The numbers that follow are not calculations or measurements: all are machine-learned estimates of what the specified method would give. Some random noise has been added.

The ML-r2SCAN functional places the best-site segregation energy for one Pt atom in an interstitial position at the boundary between Si(111) and a film of Ti2In5 (remark: an idealized interface) at -2.1 eV.
ML-HSE06 | H on the Ge sublattice adjacent to P occupying one Si site in SiGe | pair binding energy (energy of the isolated neutral defects minus that of the neutral pair) | about 2.0 eV
Modelling the Zn_i defect immediately neighbouring the Sn-on-Ga substitution in GaSb with ML-HSE06, one finds that the pair stabilization energy (energy saved by combining two neutral defects into a neutral complex) is 0.8 eV.
Method: ML-r2SCAN; property: energy of segregation (dopant at the optimal interface site minus dopant in the semiconductor); structure: the GdSi2/Si(001) heterointerface hosting a single Fe interstitial (remark: an idealized interface); value: -2.6 eV.
For the Sc_i defect adjacent to substitutional Sc on the Ga site in β-Ga2O3 (remark: all defects neutral), the defect-pair binding energy expected from ML-HSE06 is 0.5 eV.
The ML-HSE06 data give the binding energy for a complex of interstitial Zr and an interstitial Ta atom at nearest-neighbour separation in SiC (F-43m) (remark: all defects neutral) as about 3.6 eV.
